# Machine-learning estimates (not first-principles results)

| formula | space group | system | functional | remark | result |
|---|---|---|---|---|---|
| ScAg3Ge3PbO11 | P6_322 | - | ML-r²SCAN | - | energy of formation -1.51 eV/atom |
| c-BN(001) contacted by PtSb | - | - | ML-r²SCAN | - | interface energy 4.83 J/m² |
| PrCuOSe | P4/nmm | Mn at the Cu position | ML-HSE06 | further charges may be stable; 4f levels left out | transition level above valence band (+1/0) 1.92 eV |
| (0 4 1)-oriented Sc2Pu2TiGe3 surface | Cmcm | - | ML-r²SCAN | - | work function 3.27 eV |
| (1 -1 0)-oriented ordered CaSn0.5Ge0.5MoO5 surface | P-1 | - | ML-r²SCAN | - | ionization energy 4.61 eV |
| Pb2CdO2ICl | Cm | (010) surface, from the bulk band edges | ML-r²SCAN | - | ionization energy 6.14 eV |
| VCoSi on ZnO(10-10) | - | - | ML-r²SCAN | - | interface energy 1.83 J/m² |
| Ba12BiV7O32 | Cm | neutral O vacancy, O-rich | ML-r²SCAN | - | defect formation energy 0.69 eV |
| Lu2Hf2SnAuC2 | P2/m | - | ML-r²SCAN | - | bulk modulus 125 GPa |
| amorphous Al30Si16Sb3Se51 | - | - | ML-r2SCAN with HSE06's shift | a learned potential made the glass; this method failed a lab check | estimated Tauc gap 2.17 eV |
| Ca2LaTaO6 | R3 | O vacancy | ML-r2SCAN with HSE06 band edges | further charges may be stable | transition level above valence band (+1/0) 4.39 eV |
| iridium(001) bonded to diamond-type carbon(110) | - | - | ML-r2SCAN+rVV10 with HSE06 band edges | - | electron barrier 4.05 eV |
| Ni3RhAl3Si | R3 | - | ML-r²SCAN | - | energy of formation -0.71 eV/atom |
| (0 1 -1)-oriented Mg2Sc2O5 surface | P-1 | - | ML-r²SCAN | - | surface energy 1.08 J/m2 |
| Os2Al2Si | P4/mmm | - | ML-r²SCAN | - | bulk modulus 238 GPa |
| (1 1 -1)-oriented AmVO4 surface | P2_1/c | from the bulk band edges | ML-r2SCAN+U | - | ionization energy 6.33 eV |